Machine-learning estimates, not calculations

1. ZnTe (F-43m), Re on Zn's site next to interstitial vanadium (V, which isn't a vacancy): estimated DFT-HSE06 Eb (EF at midgap, energy cost of separating the pair) 0.57 eV
2. α-quartz SiO2 (P3221), Li on Si's site next to Te on O's site: ML-estimated DFT-HSE06 (remark: shallow levels aren't counted) double donor level (+2/+1) above Ev 1.63 eV
3. wurtzite AlN, Cl-on-N substitution neighboring a Li-on-Al substitution: surrogate DFT-HSE06 Eb (EF at the VBM, energy cost of separating the pair) 0.96 eV
4. beta-Si3N4, Hf-on-Si substitution neighboring a Sn-on-Si substitution: ML-predicted DFT-HSE06 (remark: shallow levels aren't counted) transition level (0/−2) above Ev 3.99 eV
5. 4H-SiC (P63mc), Cl on C's site next to interstitial Co: ML-DFT-HSE06 (remark: shallow levels aren't counted) transition level (+4/+3) above Ev 0.78 eV
6. monoclinic ZrO2 (P21/c), Sn on Zr's site next to a vacancy of O: surrogate DFT-HSE06 (remark: shallow levels aren't counted) transition level (+2/0) below Ec 2.15 eV
7. cubic BAs (F-43m, No. 216), Al-on-B substitution neighboring a N interstitial: estimated DFT-HSE06 Eb ((Al_B–N_i) (q = -1) from Al_B (q = 0) + N_i (q = -1), energy cost of separating the pair) 0.23 eV
8. zinc-blende GaP, Be-on-Ga substitution neighboring a S-on-P substitution: estimated DFT-HSE06 Eb (EF at midgap, energy cost of separating the pair) 0.63 eV
9. ordered Hf0.5Zr0.5O2 (Pc, No. 7), Li-on-Zr substitution neighboring a N-on-O substitution, ordered alloy structure: ML-DFT-HSE06 (remark: shallow levels aren't counted) transition level (−2/−4) above Ev 2.83 eV
10. α-Ge, substitutional Be neighboring substitutional Te: surrogate DFT-HSE06 Eb ((Be_Ge–Te_Ge) (q = 0) from Be_Ge (q = -2) + Te_Ge (q = +2), energy cost of separating the pair) 1.35 eV
11. zinc-blende Si0.5Ge0.5 (F-43m, No. 216), F-on-Ge substitution neighboring a P-on-Ge substitution, ordered alloy structure: ML-predicted DFT-HSE06 (remark: shallow levels aren't counted) transition level (+2/0) above Ev 0.5 eV
12. C (Fd-3m, No. 227), substitutional As neighboring substitutional Ti: ML-estimated DFT-HSE06 Eb ((As_C–Ti_C) (q = 0) from As_C (q = +1) + Ti_C (q = -1), energy cost of separating the pair) 1.22 eV
13. molybdenite (MoS2) (P6_3/mmc, No. 194), N-on-S substitution neighboring a Zn-on-Mo substitution: ML-estimated DFT-HSE06 Eb (EF at midgap, energy cost of separating the pair) -0.17 eV
14. rhombohedral LaAlO3 (R-3c), Ge on La's site next to interstitial C: surrogate DFT-HSE06 Eb ((Ge_La–C_i) (q = +3) from Ge_La (q = +1) + C_i (q = +2), energy cost of separating the pair) 2.11 eV
15. Si2N2O (Cmc2_1, No. 36), Mg-on-Si substitution neighboring a Fe interstitial: estimated DFT-HSE06 Eb ((Mg_Si–Fe_i) (q = 0) from Mg_Si (q = -1) + Fe_i (q = +1), energy cost of separating the pair) 2.36 eV
16. beta-Ga2O3 (C2/m, No. 12), As-on-O substitution neighboring a Li-on-Ga substitution: ML-predicted DFT-HSE06 (remark: shallow levels aren't counted) double acceptor level (−1/−2) above Ev 3.41 eV
17. zinc-blende GaAs, As-on-Ga antisite neighboring an As vacancy defect: estimated DFT-HSE06 Eb ((As_Ga–Vac_As) (q = -1) from As_Ga (q = 0) + Vac_As (q = -1), energy cost of separating the pair) 1.39 eV
18. monoclinic HfO2 (P2_1/c, No. 14), O vacancy defect neighboring a N interstitial: ML-estimated DFT-HSE06 (remark: shallow levels aren't counted) transition level (+1/−1) above Ev 3.05 eV
19. hexagonal La2O3, Na-on-La substitution neighboring a Cl interstitial: estimated DFT-HSE06 Eb ((Na_La–Cl_i) (q = -2) from Na_La (q = -2) + Cl_i (q = 0), energy cost of separating the pair) 0.58 eV
20. theta-Al2O3 (C2/m), Br on O's site next to interstitial N: estimated DFT-HSE06 (remark: shallow levels aren't counted) double donor level (+2/+1) above Ev 1.76 eV
21. h-BN, O-on-N substitution neighboring a Sb-on-B substitution: surrogate DFT-HSE06 Eb (EF at the CBM, energy cost of separating the pair) 4.11 eV
22. HfSiO4 (I4_1/amd, No. 141), Mo-on-Hf substitution neighboring a Mo-on-Hf substitution: surrogate DFT-HSE06 Eb ((Mo_Hf–Mo_Hf) (q = +3) from Mo_Hf (q = +1) + Mo_Hf (q = +2), energy cost of separating the pair) -0.64 eV
23. 2H-WSe2 (P63/mmc), La on W's site next to interstitial H: ML-estimated DFT-HSE06 Eb ((La_W–H_i) (q = -1) from La_W (q = -2) + H_i (q = +1), energy cost of separating the pair) 1.19 eV
24. Y2O3 (Ia-3), W migration by the vacancy mechanism, bixbyite, on Y's site, paired with a vacancy of Y, charge -2: surrogate DFT-HSE06 migration barrier 3.31 eV